These calculated values have been blurred a little, so none is exact

| crystal | symmetry | case | functional | migration energy barrier Em parallel to the (0 0 1) plane [eV] |
|---|---|---|---|---|
| 4H-SiC | P6_3mc, No. 186 | ruthenium diffusing interstitially, neutral charge state | approximate HSE06 | 1.32 |
| wurtzite GaN | P6_3mc, No. 186 | beryllium diffusing interstitially, 2+ charge state | approximate r²SCAN | 0.77 |